Surrogate-model predictions

We ran surrogate DFT-HSE06 on the N–C complex (N<sub>As</sub>–C<sub>Ga</sub>) in gallium(III) arsenide (GaAs) and found that its pairing energy (positive = bound) for (C<sub>Ga</sub>–N<sub>As</sub>)<sup>-</sup> from C<sub>Ga</sub><sup>-</sup> + N<sub>As</sub><sup>0</sup> is 0.68 eV.

We ran estimated DFT-HSE06 on the Be–Cl complex (Be<sub>i</sub>–Cl<sub>Si</sub>) in silicon (Si) and found that its pairing energy (positive = bound) for neutral defects is 1.55 eV.

When Fe on Y's site next to Ga on Y's site in cubic Y2O3 [Ia-3] is calculated with surrogate DFT-HSE06, the pairing energy (positive = bound) for n-type limit, E<sub>F</sub> = E<sub>c</sub> is -0.36 eV.

When the Ni–F complex (Ni<sub>i</sub>–F<sub>i</sub>) in monoclinic hafnia is calculated with ML-predicted DFT-HSE06, the pairing energy (positive = bound) for (F<sub>i</sub>–Ni<sub>i</sub>)<sup>2-</sup> from F<sub>i</sub><sup>-</sup> + Ni<sub>i</sub><sup>-</sup> is 0.21 eV.

We ran ML-estimated DFT-HSE06 on the Na–K complex (Na<sub>i</sub>–K<sub>i</sub>) in β-silicon nitride and found that its pairing energy (positive = bound) for (K<sub>i</sub>–Na<sub>i</sub>)<sup>2-</sup> from K<sub>i</sub><sup>-</sup> + Na<sub>i</sub><sup>-</sup> is 0.22 eV.

When the K–H complex (K<sub>i</sub>–H<sub>i</sub>) in fluorite calcium fluoride is calculated with ML-predicted DFT-HSE06, the pairing energy (positive = bound) for (H<sub>i</sub>–K<sub>i</sub>)<sup>2+</sup> from H<sub>i</sub><sup>+</sup> + K<sub>i</sub><sup>+</sup> is -0.23 eV.

When the Nb–Ca complex (Nb<sub>Al</sub>–Ca<sub>Al</sub>) in α-aluminum oxide is calculated with ML-DFT-HSE06, the pairing energy (positive = bound) for (Ca<sub>Al</sub>–Nb<sub>Al</sub>)<sup>2-</sup> from Ca<sub>Al</sub><sup>-</sup> + Nb<sub>Al</sub><sup>-</sup> is -0.16 eV.

We ran estimated DFT-HSE06 on the Sb–P complex (Sb<sub>Zn</sub>–P<sub>Zn</sub>) in zinc telluride (ZnTe) and found that its pairing energy (positive = bound) for (P<sub>Zn</sub>–Sb<sub>Zn</sub>)<sup>0</sup> from P<sub>Zn</sub><sup>-</sup> + Sb<sub>Zn</sub><sup>+</sup> is 0.6 eV.

When Sn on Ti's site next to W on Sr's site in tetragonal SrTiO3 [I4/mcm] is calculated with surrogate DFT-HSE06, the pairing energy (positive = bound) for (Sn<sub>Ti</sub>–W<sub>Sr</sub>)<sup>0</sup> from Sn<sub>Ti</sub><sup>0</sup> + W<sub>Sr</sub><sup>0</sup> is -0.01 eV.

We ran ML-DFT-HSE06 on the O–F complex (O<sub>Si</sub>–F<sub>C</sub>) in 4H-silicon carbide and found that its pairing energy (positive = bound) for neutral defects is 3.73 eV.

When the C–Fe complex (C<sub>i</sub>–Fe<sub>Ga</sub>) in gallium(III) nitride (GaN) is calculated with ML-estimated DFT-HSE06, the pairing energy (positive = bound) for (Fe<sub>Ga</sub>–C<sub>i</sub>)<sup>+</sup> from Fe<sub>Ga</sub><sup>0</sup> + C<sub>i</sub><sup>+</sup> is 0.82 eV.

We ran surrogate DFT-HSE06 on the Si–N complex (Si<sub>Zr</sub>–N<sub>O</sub>) in ordered Hf<sub>0.5</sub>Zr<sub>0.5</sub>O<sub>2</sub> [Pc] (long-range-ordered alloy) and found that its pairing energy (positive = bound) for (N<sub>O</sub>–Si<sub>Zr</sub>)<sup>-</sup> from N<sub>O</sub><sup>-</sup> + Si<sub>Zr</sub><sup>0</sup> is 0.49 eV.

We ran surrogate DFT-HSE06 on the Ta–F complex (Ta<sub>Hf</sub>–F<sub>O</sub>) in hafnium orthosilicate (HfSiO<sub>4</sub>) [I4<sub>1</sub>/amd] and found that its pairing energy (positive = bound) for neutral defects is 1.37 eV.

We ran surrogate DFT-HSE06 on the N–Cl complex (N<sub>i</sub>–Cl<sub>i</sub>) in germanium (Ge) and found that its pairing energy (positive = bound) for (Cl<sub>i</sub>–N<sub>i</sub>)<sup>0</sup> from Cl<sub>i</sub><sup>+</sup> + N<sub>i</sub><sup>-</sup> is 1.63 eV.

We ran ML-predicted DFT-HSE06 on the Hf–As complex (Hf<sub>Si</sub>–As<sub>Si</sub>) in alpha-quartz silicon dioxide and found that its pairing energy (positive = bound) for (As<sub>Si</sub>–Hf<sub>Si</sub>)<sup>+</sup> from As<sub>Si</sub><sup>+</sup> + Hf<sub>Si</sub><sup>0</sup> is 0.26 eV.

When the Y–C complex (Y<sub>Ga</sub>–C<sub>O</sub>) in beta-gallium(III) oxide is calculated with surrogate DFT-HSE06, the pairing energy (positive = bound) for (C<sub>O</sub>–Y<sub>Ga</sub>)<sup>2-</sup> from C<sub>O</sub><sup>2-</sup> + Y<sub>Ga</sub><sup>0</sup> is -0.6 eV.

We ran ML-estimated DFT-HSE06 on the vacancy–Fe complex (V<sub>O</sub>–Fe<sub>Mg</sub>) in magnesia (MgO) and found that its pairing energy (positive = bound) for (Fe<sub>Mg</sub>–V<sub>O</sub>)<sup>0</sup> from Fe<sub>Mg</sub><sup>0</sup> + V<sub>O</sub><sup>0</sup> is 0.58 eV.

When the Li–Ti complex (Li<sub>i</sub>–Ti<sub>Zr</sub>) in monoclinic zirconium dioxide [P2<sub>1</sub>/c] is calculated with estimated DFT-HSE06, the pairing energy (positive = bound) for (Ti<sub>Zr</sub>–Li<sub>i</sub>)<sup>2+</sup> from Ti<sub>Zr</sub><sup>+</sup> + Li<sub>i</sub><sup>+</sup> is 0.27 eV.

We ran surrogate DFT-HSE06 on the P–La complex (P<sub>Ga</sub>–La<sub>In</sub>) in IGZO (InGaZnO<sub>4</sub>) [P2/m] (long-range-ordered alloy) and found that its pairing energy (positive = bound) for neutral defects is 0.25 eV.

When the C–F complex (C<sub>i</sub>–F<sub>O</sub>) in α-stannous oxide is calculated with surrogate DFT-HSE06, the pairing energy (positive = bound) for (F<sub>O</sub>–C<sub>i</sub>)<sup>+</sup> from F<sub>O</sub><sup>+</sup> + C<sub>i</sub><sup>0</sup> is 0.29 eV.

When the Cr–Ca complex (Cr<sub>i</sub>–Ca<sub>Cd</sub>) in cadmium telluride (CdTe) is calculated with ML-predicted DFT-HSE06, the pairing energy (positive = bound) for (Ca<sub>Cd</sub>–Cr<sub>i</sub>)<sup>2+</sup> from Ca<sub>Cd</sub><sup>0</sup> + Cr<sub>i</sub><sup>2+</sup> is 0.18 eV.

We ran ML-DFT-HSE06 on the Cu–As complex (Cu<sub>i</sub>–As<sub>C</sub>) in carbon (C) [Fd-3m] and found that its pairing energy (positive = bound) for (As<sub>C</sub>–Cu<sub>i</sub>)<sup>+</sup> from As<sub>C</sub><sup>+</sup> + Cu<sub>i</sub><sup>0</sup> is 0.18 eV.

When C on La's site next to a vacancy of La in hexagonal La2O3 [P-3m1] is calculated with ML-estimated DFT-HSE06, the pairing energy (positive = bound) for neutral defects is 4.49 eV.

We ran surrogate DFT-HSE06 on the Sn–Cd complex (Sn<sub>In</sub>–Cd<sub>In</sub>) in c-indium(III) oxide and found that its pairing energy (positive = bound) for (Cd<sub>In</sub>–Sn<sub>In</sub>)<sup>+</sup> from Cd<sub>In</sub><sup>0</sup> + Sn<sub>In</sub><sup>+</sup> is 0.18 eV.

We ran surrogate DFT-HSE06 on the Ta–Ga complex (Ta<sub>Mo</sub>–Ga<sub>S</sub>) in 2H-molybdenum disulphide and found that its pairing energy (positive = bound) for E<sub>F</sub> = E<sub>v</sub> + E<sub>g</sub>/2 is 0.08 eV.

We ran ML-estimated DFT-HSE06 on the Fe–Li complex (Fe<sub>i</sub>–Li<sub>Al</sub>) in aluminum nitride (AlN) and found that its pairing energy (positive = bound) for (Li<sub>Al</sub>–Fe<sub>i</sub>)<sup>2+</sup> from Li<sub>Al</sub><sup>0</sup> + Fe<sub>i</sub><sup>2+</sup> is 2.74 eV.

When the O–Li complex (O<sub>i</sub>–Li<sub>Zn</sub>) in zinc(II) oxide (ZnO) is calculated with estimated DFT-HSE06, the pairing energy (positive = bound) for (Li<sub>Zn</sub>–O<sub>i</sub>)<sup>0</sup> from Li<sub>Zn</sub><sup>-</sup> + O<sub>i</sub><sup>+</sup> is 1.28 eV.

We ran estimated DFT-HSE06 on Sn on Ti's site next to interstitial H in anatase TiO2 [I41/amd] and found that its pairing energy (positive = bound) for (Sn<sub>Ti</sub>–H<sub>i</sub>)<sup>+</sup> from Sn<sub>Ti</sub><sup>0</sup> + H<sub>i</sub><sup>+</sup> is 0.01 eV.

When the O–Ga complex (O<sub>i</sub>–Ga<sub>Zr</sub>) in zirconium orthosilicate (ZrSiO<sub>4</sub>) [I4<sub>1</sub>/amd] is calculated with ML-predicted DFT-HSE06, the pairing energy (positive = bound) for (Ga<sub>Zr</sub>–O<sub>i</sub>)<sup>2+</sup> from Ga<sub>Zr</sub><sup>+</sup> + O<sub>i</sub><sup>+</sup> is 1.16 eV.